# Machine-learning estimates for materials that may not exist

With ML-DFT-r2SCAN, we obtain for a neutral aluminum monovacancy (V_Al) in Al₂Co [Fm3̄m, #225] (Al-rich) a formation energy E_f of 2.49 eV.